Tl2Zn3Si2Se3S4 (space group C222) by ML-r2SCAN => bulk elastic modulus 33.3 GPa
Y2Ge2Bi (space group No. 127) by ML-r2SCAN => enthalpy of formation -0.74 eV atom⁻¹
Nd3IrO7 (space group P21/c), (10-2) surface by ML-r2SCAN+rVV10 => specific surface energy 1.23 J m⁻²
Mn (space group No. 225), dilute Sr solute by ML-r2SCAN => dissolution energy from the elemental solute 3.30 eV